Machine-learning estimates, not calculations

monoclinic HfO2 (P21/c), Ca on Hf's site next to interstitial Na
functional: ML-estimated DFT-HSE06
Eb (neutral pair from neutral constituents, positive means attraction): 4.49 eV

alpha-Al2O3, indium–hydrogen complex (In_Al–H_i)
functional: estimated DFT-HSE06
Eb (Fermi energy at mid-gap, positive means attraction): 0.15 eV

monoclinic ZrO2, calcium–nitrogen complex (Ca_Zr–N_i)
functional: surrogate DFT-HSE06
remark: shallow levels aren't counted
E(+/0) - E_VBM: 1.54 eV

4H-SiC, boron–fluorine complex (BSi–FC)
functional: estimated DFT-HSE06
Eb (B_Si′ + F_C^{••} ⇌ (B_Si-F_C)^{•}, positive means attraction): 2.53 eV

monoclinic Ga2O3, germanium–phosphorus complex (GeGa–PO)
functional: ML-DFT-HSE06
Eb (neutral pair from neutral constituents, positive means attraction): 2.39 eV